Surrogate-model predictions

An interstitial Cl atom next to S at a site normally held by O in wurtzite BeO was studied in ML-predicted HSE06, where its binding energy (positive if they attract) (S_O(0) + Cl_i(-1) → S_O–Cl_i(-1)) equals 0.94 eV.

Within surrogate r2SCAN, W_i^+2 in TiO2 in I41/amd (anatase) is found to have an energy barrier for diffusion (excluding formation) of 1.82 eV.

Chromium migration by the interstitial mechanism in Al2O3 in R-3c (corundum, charge 0) was studied in ML-estimated HSE06, where its migration barrier equals 2.98 eV.

The Cd_Si-Mg_Si complex in α-quartz SiO2 in P3221 was studied in ML-HSE06, where its neutral complex dissociation energy equals 3.23 eV.